Estimates, from a fitted model

Columns: ML-estimated heat of formation [eV atom⁻¹]; ML-estimated bulk modulus B [GPa]
Br0.5I0.5Li is -1.59, 22
NaPd2 is -0.19, 100
H2Ir3 is 0.12, 280
BaLa2O2F4 is -4.14, 90
H18SeO12 is -1.00, 18
TaAg5 is 0.14, 130
V2N (divanadium nitride) is -0.95, 260
monoclinic ErBiO3 (space group C2) is -2.55, 80
Al5Co is -0.29, 110
BIr is -0.23, 280
NiAu2 is 0.03, 170
As2Ca is -0.77, 46
tetragonal Ti2Cu2.75Gd0.25 (space group I4/mmm) is -0.12, 120
TmGaO3 is -3.15, 190
ErAl1.7Cu0.3 is -0.51, 90
InF5 is -1.82, 19
MgN6 is 0.21, 33
BaSb3 (space group P-421m) is -0.64, 30
NbGa0.58Cu1.42 is -0.19, 170
SbCl3O is -0.99, 13
Mo3Os0.65Ru0.35 is 0.00, 300
NaN6 is 0.32, 19
GePt2 is -0.39, 200
Pt0.6NiS1.35 is -0.43, 130
Ga3As2P is -0.46, 79
Ru3Sn2 is -0.08, 170
O9Rb2Si4 is -2.99, 90
K3WN3 is -0.54, 38
KNaO is -1.36, 40
HoBrO is -3.29, 47
InGe (space group P63/mmc) is 0.03, 49
Al4YCo is -0.52, 100